Read every value below as a machine-learned estimate of what the stated method would give, not as a calculation or measurement. Some random noise has been added.

The E_b for neutral pair from neutral constituents (positive = bound) for Ta on Zr's site next to interstitial Co in ZrSiO4 (I41/amd), according to ML-HSE, is 0.6 eV.
In this work, the binding energy (positive if they attract) (between neutral defects) for a Na_Si-Se_C pair in 4H-SiC (P63mc, #186) at the ML-HSE level is 4.57 eV.
Note on the Co-Se pair (Co_Ti–Se_O) in rutile titanium(IV) oxide: binding energy (positive if they attract) (between neutral defects) with ML-HSE is 1.0 eV.
In this work, the association energy (> 0 is attractive) for neutral defects for a defect pair of a Co atom occupying an In lattice site and a Na interstitial (Co_In–Na_i) in ZB InP at the ML-HSE level is 0.30 eV.
Q: What is the ML-HSE Eb (neutral pair from neutral constituents, energy released on pairing) for a defect pair of silicon at the aluminum position and a molybdenum interstitial defect in corundum (Al2O3)? A: 1.0 eV.
ML-HSE predicts the binding energy E$_b$ (neutral pair from neutral constituents, positive if bound) for the bromine–sulfur complex (BrO–SO) in rutile tin dioxide (No. 136) to be about 0.01 eV.
With exchange and correlation described by ML-HSE, the pair binding energy (energy cost of separating the pair) for neutral pair from neutral constituents for a pair made of a sodium dopant on a hafnium site and a silicon dopant on an oxygen site in monoclinic HfO2 (P2_1/c) is about 5.73 eV.
The entry for the ruthenium interstitial adjacent to strontium on the hafnium site (Ru_i–Sr_Hf) in zircon-type HfO4Si records the ML-HSE binding energy of the complex for neutral defects (positive means attraction) as 7.0 eV.
For Fe on Sn's site next to interstitial S in rutile SnO2 (P42/mnm), the E_b for neutral pair from neutral constituents (positive = bound) expected from ML-HSE is 2.91 eV.
For reference, the ML-HSE pairing energy (positive means attraction) for neutral pair from neutral constituents for the Ag–C complex (Ag_i–C_In) in CuAu-type In0.5Ga0.5As (alloy in an ordered configuration) is 0.4 eV.
With ML-HSE, the binding energy (positive if they attract) (between neutral defects) for the Mo-C pair (Mo_i–C_Ga) in monoclinic Ga2O3 is about 3.7 eV.
For the binding energy of the complex for neutral pair from neutral constituents (> 0 is attractive) of substitutional palladium on the boron site neighboring substitutional vanadium on the boron site in BN (boron nitride) (F-43m, #216), ML-HSE yields about 1.8 eV.
